| formula | theory | remark | ε_s |
|---|---|---|---|
| amorphous Ba51Ge36La13 oxide | ML-r2SCAN | a learned potential made the glass | 14.1 |
| 38.7Al2O3-42.3HfO2-7.3Lu2O3-11.7GeO2 glass (mol%) | ML-r2SCAN | a learned potential made the glass | 12.1 |
| 69.2HfO2-20.9SiO2-8.2Y2O3-1.6La2O3 glass (mol%) | ML-r2SCAN | a learned potential made the glass | 15.8 |
| amorphous Zr61Sr29Ta10 oxide | ML-r2SCAN | a learned potential made the glass | 19.1 |